Calculated results with some random noise added

Calculations on a vacancy of O next to interstitial H in monoclinic HfO2 with approximate HSE06 yield an energy released by the reaction v_O(+2) + H_i(+1) → v_O–H_i(+3) of -0.18 eV.